These calculated values have been blurred a little, so none is exact

approximate HSE06 run on Hf0.5Zr0.5O2 in hafnia's polar orthorhombic form, with Hf and Zr in alternate (001) planes, Sr_Hf-Y_Zr pair (remark: the host may rearrange around Sr_Hf–Y_Zr(0)) finished: 0/-1 level below the conduction band minimum = 4.22 eV
approximate HSE06 run on monoclinic HfO2, complex of titanium at a hafnium site and a V_Hf vacancy (remark: Ti_Hf–v_Hf(-4) may not be converged; Ti_Hf–v_Hf can rearrange into a lower defect; v_Hf(-4) may not be converged) finished: binding energy (positive if they attract) (Fermi level at mid-gap) = 0.57 eV